Surrogate-model predictions

1. monoclinic gallium(III) oxide, K-Al pair (K_Ga–Al_Ga): ML-estimated hybrid DFT (HSE06) (remark: shallow levels aren't counted) (+/0) CTL below the CBM 3.47 eV
2. w-aluminum nitride, vacancy-Fe pair (V_Al–Fe_Al): ML-hybrid DFT (HSE06) (remark: shallow levels aren't counted) (2-/3-) CTL below the CBM 2.71 eV
3. bixbyite indium(III) oxide (Ia3̄, no. 206), N-P pair (Nᵢ–P_O): ML-hybrid DFT (HSE06) (remark: shallow levels aren't counted) (+/0) CTL below the CBM 0.43 eV